# Learned estimates of DFT results for real and hypothetical materials (not first-principles results)

KNa2Ag3P2 (R-3m) by ML-r2SCAN + SOC -> valence-band spin-splitting constant 0.0000 eV Å
CsHgBrCl2 (P21/m) by ML-r2SCAN + SOC -> valence-band spin-splitting constant 0.0000 eV Å
CsBiHgTe₃ (Cmcm, no. 63) by ML-r2SCAN + SOC -> valence-band spin-splitting constant 0.0000 eV Å
Rb2BrF (P4/nmm) by ML-r2SCAN + SOC -> valence-band spin-splitting constant 0.0000 eV Å
C₄H₈I₂CdN₈ (P312, no. 149) by ML-r2SCAN + SOC -> valence-band spin-splitting constant 0.1265 eV Å
O26H38P2 (P-1) by ML-r2SCAN + SOC -> valence-band spin-splitting constant 0.0000 eV Å
In(SeH)2Cl (P21/m) by ML-r2SCAN + SOC -> valence-band spin-splitting constant 0.0000 eV Å
Tl₂BaH₃F (P4₂/n, no. 86) by ML-r2SCAN + SOC -> valence-band spin-splitting constant 0.0000 eV Å